compound; symmetry; method; remark; result
Mn3Fe9Ni6B4Os3; P6_3/mmc; ML-r2SCAN, quasi-harmonic to first order; -; r²SCAN orientation-averaged coefficient of linear thermal expansion at 300 K 9.6 ppm/K
WIr3/Si(110), with interfacial Ca; -; ML-r2SCAN with HSE06 band edges; this method failed a lab check; φBn 0.49 eV
I4/mcm Ba3TiS5(001) on a R-3m CuInO2(11-20) substrate; -; ML-r2SCAN+rVV10 with HSE06 band edges; -; valence band offset Ev(Ba3TiS5) − Ev(CuInO2) 0.59 eV
TiNi4Al; Cmmm; ML-r2SCAN meta-GGA; -; ρ(300 K) 16.5 μΩ·cm